Machine-learning estimates, not calculations

1. ZnIn2Se4(100)/CaNb2O4(100) interface: surrogate r2SCAN+rVV10 work of separation W_sep 1.26 J/m^2
2. Fm-3m Rh(110) on Fd-3m TiW(111) [bcc (111)]: surrogate r2SCAN+rVV10 work of separation W_sep 6.8 J/m^2
3. Ni3Sn4(001)/SrZn2As2(0001) interface: surrogate r2SCAN+rVV10 (remark: this method failed a lab check: work of separation) work of separation W_sep 1.11 J/m^2
4. GaP(111)B/cubic ZnS(111)B interface: surrogate r2SCAN+rVV10 work of separation W_sep 1.26 J/m^2
5. Ag3Sn(100)/Ag(111) interface: surrogate r2SCAN+rVV10 work of separation W_sep 2.01 J/m^2
6. Zr3Al3C5(0001)/AlAsO4(0001) interface: surrogate r2SCAN+rVV10 (remark: this method failed a lab check: work of separation) work of separation W_sep 3.09 J/m^2
7. Ni2B(101)/Li2Te(111) interface: surrogate r2SCAN+rVV10 (remark: this method failed a lab check: work of separation) work of separation W_sep 1.21 J/m^2
8. P4/nmm BiOCl(001) on R-3 La4Ti3O12(10-14): surrogate r2SCAN+rVV10 work of separation W_sep 0.36 J/m^2
9. ScAl3C3(0001)/CeO2(111) interface: surrogate r2SCAN+rVV10 work of separation W_sep 1.98 J/m^2
10. KCl(100)/ZnRh2O4(100) interface: surrogate r2SCAN+rVV10 work of separation W_sep 0.96 J/m^2
11. B13C2(01-12)/ScAl3(111) interface: surrogate r2SCAN+rVV10 work of separation W_sep 3.66 J/m^2
12. VIr3(100)/Ta2GaC(0001) interface: surrogate r2SCAN+rVV10 work of separation W_sep 6.82 J/m^2
13. IrO2(110)/Ir2Si(001) interface: surrogate r2SCAN+rVV10 work of separation W_sep 2.49 J/m^2
14. RbNdS2(10-14)/AgAlTe2(110) interface: surrogate r2SCAN+rVV10 work of separation W_sep 0.47 J/m^2
15. P6/mmm FeSn(20-21) on I4/m Zr5Te4(110): surrogate r2SCAN+rVV10 work of separation W_sep 1.13 J/m^2
16. Fe(110)/NdB6(111) interface: surrogate r2SCAN+rVV10 work of separation W_sep 3 J/m^2